Machine-learning estimates, not calculations

Task: estimate the estimated r²SCAN+rVV10 result for lanthanum monosulfide (100) on top of monoclinic molybdenum dioxide (010).
Answer: work of separation 2.06 J/m²

Q: What does estimated r²SCAN+rVV10 give for SrHg(100) on top of molybdenum mononitride (10-10)?
A: The work of separation is 2.11 J/m².

Task: estimate the estimated r²SCAN+rVV10 result for Im-3m Nb(111) on I4/mmm Na2HgO2(110) (remark: this method failed a lab check: work of separation).
Answer: work of separation 3.56 J/m²

Q: What does estimated r²SCAN+rVV10 give for Zr9S2(001) on top of trimolybdenum silicide (100)?
A: The work of separation is 4.55 J/m².

Task: estimate the estimated r²SCAN+rVV10 result for niobium(110) on top of yttrium phosphide (100).
Answer: work of separation 2.44 J/m²

Task: estimate the estimated r²SCAN+rVV10 result for pentatitanium trisilicide (0001) on top of argon(111) (remark: this method failed a lab check: work of separation).
Answer: work of separation 0.24 J/m²

Q: What does estimated r²SCAN+rVV10 give for Ti3InN(110) on top of MgPd(100)?
A: The work of separation is 4.07 J/m².

Q: What does estimated r²SCAN+rVV10 give for rhodium(100) on top of TiGa3(112)?
A: The work of separation is 4.9 J/m².

Q: What does estimated r²SCAN+rVV10 give for niobium triselenide (001) on top of Ti4O5(101)?
A: The work of separation is 2.55 J/m².

Q: What does estimated r²SCAN+rVV10 give for Pd3B(110) on top of barium zirconate (100) (remark: this method failed a lab check: work of separation)?
A: The work of separation is 1.29 J/m².

Q: What does estimated r²SCAN+rVV10 give for lutetium(10-10) on top of lanthanum oxychloride (001) (remark: this method failed a lab check: work of separation)?
A: The work of separation is 0.69 J/m².

Q: What does estimated r²SCAN+rVV10 give for pentamolybdenum trisilicide (100) on top of silver hexafluorotantalate (001) (remark: this method failed a lab check: work of separation)?
A: The work of separation is 1.63 J/m².

Q: What does estimated r²SCAN+rVV10 give for silver(100) on top of yttrium monoselenide (100)?
A: The work of separation is 1.27 J/m².

Q: What does estimated r²SCAN+rVV10 give for molybdenum disilicide (101) on top of gadolinium oxide (110) (remark: this method failed a lab check: work of separation)?
A: The work of separation is 1.44 J/m².

Q: What does estimated r²SCAN+rVV10 give for LaGa2(0001) on top of iron disilicide (110) (remark: this method failed a lab check: work of separation)?
A: The work of separation is 2.74 J/m².

Q: What does estimated r²SCAN+rVV10 give for molybdenum digermanide (001) on top of Nb3B2(100)?
A: The work of separation is 6.32 J/m².